Calculated results with some random noise added

We ran approximate hybrid DFT (HSE06) on a zirconium–magnesium defect pair (Zr_{Hf}–Mg_{Hf}) in baddeleyite-type HfO2 (remark: the host may rearrange around Mg_Hf–Zr_Hf(+1); a lower state of Mg_Hf–Zr_Hf(+1) may be missing; the host may rearrange around Mg_Hf(+1)) and found that its binding energy (isolated defects minus complex) for (Mg_{Hf}–Zr_{Hf})^+ formed from Mg_{Hf}^+ + Zr_{Hf}^0 is 0.26 eV.